- Ba3Rh2O9 in R-3c, (01-12) surface: ML-r2SCAN meta-GGA specific surface energy 0.6 J/m^2
- SrNiPt intermetallic in Imma, orthorhombic, (101) slab: ML-r2SCAN meta-GGA specific surface energy 1.0 J/m^2
- film of Pd on 4H-SiC(000-1): ML-r2SCAN with HSE06 band edges (remark: this method failed a lab check) electron Schottky barrier 1.1 eV
- Ag(111) deposited on NiF2(100): ML-r2SCAN+rVV10 with HSE06 band edges (remark: this method failed a lab check) electron Schottky barrier 2.1 eV
- Fr2KBiF6 in Fm-3m: ML-r2SCAN meta-GGA predicted band gap 5.4 eV
- a-Zr-La-O-N (cation ratio Zr:La = 51:49, N/(N+O) = 0.07): ML-r2SCAN meta-GGA (remark: a learned potential made the glass) low-frequency dielectric constant 25
- VCd3Cl4F4 in C2/m, monoclinic: ML-r2SCAN+U+rVV10 electron band mass 0.4 m₀
- NaCa4YAg3Bi3F24 in P21/m, monoclinic: ML-HSE06 hybrid DFT predicted band gap 5.0 eV